Q: What does ML-r2SCAN+U give for manganese oxide (Mn$_{15}$O$_{16}$) (Immm)?
A: The bulk modulus is 151 GPa.

Q: What does ML-r2SCAN give for Ca$_2$AsAt (R$\bar{3}$m)?
A: The r2SCAN electronic dielectric constant is 5.97.

Task: estimate the ML-r2SCAN result for the (041) surface of Al4Ga6Sn5S5 (C2/m).
Answer: surface energy σ 0.58 J/m2

Task: estimate the ML-HSE06 + spin-orbit coupling result for AlP0.5625Sb0.4375/Hg0.25Cd0.1875Mg0.5625S0.75Te0.25 on In0.375Al0.625As(001) (remark: this method failed a lab check).
Answer: band offset CBM(Hg$_{0.25}$Cd$_{0.1875}$Mg$_{0.5625}$S$_{0.75}$Te$_{0.25}$) − CBM(AlP$_{0.5625}$Sb$_{0.4375}$) -0.49 eV

Q: What does ML-r2SCAN give for Pr$_3$Np$_3$Tl$_5$AgO$_{18}$ (C2/c)?
A: The hole effective mass is 5.6 m₀.

Q: What does ML-r2SCAN+rVV10 give for Ca2SnTe3 (P-3m1)?
A: The conduction-band effective mass is 0.35 m₀.

Task: estimate the ML-r2SCAN+rVV10 result for B2H4C3 (P-1).
Answer: hole effective mass 3.02 m₀

Task: estimate the ML-r2SCAN result for MoOs/a-HfO$_2$ (remark: a learned potential made the glass).
Answer: rigid work of separation 2.81 J/m2

Task: estimate the ML-r2SCAN result for a dilute Zr solute in Ta (Im-3m).
Answer: solution enthalpy referenced to the pure solute element 0.67 eV

Task: estimate the ML-r2SCAN+rVV10 with HSE06 band edges result for InP(0001) [P6$_3$/mmc] with a PrHg(110) [Pm$\bar{3}$m] overlayer (remark: this method failed a lab check; 4f levels left out).
Answer: n-SBH 0.13 eV

Q: What does ML-r2SCAN give for Mn$_4$Al$_8$CuIr$_2$Pd$_2$ (Pm)?
A: The formation energy is -0.60 eV atom⁻¹.

Q: What does ML-r2SCAN+rVV10 with HSE06 band edges give for AgAlS$_2$(101) [I$\bar{4}$2d] with a FeCo(110) [Pm$\bar{3}$m] overlayer (remark: this method failed a lab check)?
A: The n-SBH is 1.37 eV.

Task: estimate the ML-r2SCANh result for Sn$_2$Ge$_2$O$_7$ (P$\bar{1}$).
Answer: ε$_{inf}$ 3.85

Task: estimate the ML-r2SCAN with HSE06 band edges result for Ge incorporated on the As sublattice in strontium arsenide (Sr$_3$As$_4$) (Fdd2) (remark: further charges may be stable).
Answer: (-/0) acceptor level above the valence band 0.62 eV

Task: estimate the ML-RPBE result for a (10$\bar{1}$1) slab of cobalt telluride (Co$_3$Te$_2$) (R32).
Answer: energy of nitrogen adsorption with the revised Perdew–Burke–Ernzerhof (RPBE) functional 1.36 eV

Task: estimate the ML-HSE06 result for Se on Ge's site in GaGeSe (P-3m1) (remark: further charges may be stable).
Answer: (-/0) acceptor level above the valence band 0.78 eV

Task: estimate the ML-r2SCAN result for tin tantalum oxide (SnTa$_2$O$_6$) (R3m) (at a temperature of 300 K).
Answer: κ$_L$ (isotopically pure) 1.87 W/mK

Task: estimate the ML-HSE06 result for Co on Ca's site in Ca2ThSi8O20 (I422) (remark: further charges may be stable).
Answer: (-/0) acceptor level above the valence band 5.32 eV

Q: What does ML-PBEsol give for a (001) slab of rubidium thallium scandium telluride (RbTlSc$_4$Te$_8$) (C2/m)?
A: The vacuum work function is 3.53 eV.

Task: estimate the ML-r2SCAN+rVV10 result for a (010) slab of BInS$_3$ (Cmc2$_1$) (from the bulk band edges).
Answer: valence band maximum below the vacuum level 6.45 eV

Q: What does ML-r2SCAN+rVV10 with HSE06 band edges give for an Ag$_2$BaS$_2$(0001) [P$\bar{3}$m1]/HfO$_2$(010) [Pbca] heterostructure?
A: The band offset VBM(Ag$_2$BaS$_2$) − VBM(HfO$_2$) is 2.64 eV.

Task: estimate the ML-r2SCAN with HSE06 band edges result for antisite Si on the Mg sublattice in MgSiAg$_6$Te$_2$Se$_4$S$_6$ (P$\bar{1}$) (remark: further charges may be stable).
Answer: (0/+) donor level above the valence band 0.73 eV

Task: estimate the ML-r2SCAN+rVV10 result for SeAsS (Pnma) (remark: without LO-TO splitting).
Answer: highest Γ-point phonon frequency 398 1/cm

Q: What does ML-r2SCAN+rVV10 with HSE06 band edges give for Sr(001) deposited on NaF(110) (rock salt structure)?
A: The n-SBH is 1.17 eV.